Estimated by a model fitted to DFT

Fe at a Zr site next to Y in place of one Zr atom in baddeleyite (ZrO2) was studied in ML-predicted HSE06, where its binding energy (positive if they attract) (Fe_Zr(-1) + Y_Zr(-1) → Fe_Zr–Y_Zr(-2)) equals -0.08 eV.
Within ML-estimated HSE06, S on C's site next to interstitial Ni in 4H-SiC (P63mc) (remark: shallow levels aren't counted) is found to have a E(+1/0) − E_VBM of 2.62 eV.
Interstitial O paired with Hf occupying one Sn site at nearest-neighbour distance in rutile SnO2 was studied in estimated HSE06, where its binding energy in the neutral charge state equals 0.6 eV.
The nearest-neighbour configuration of In at a site normally held by Al and a single Zr atom replacing Al in α-Al2O3 was studied in ML-predicted HSE06 (remark: shallow levels aren't counted), where its transition level below conduction band (-1/-2) equals 0.38 eV.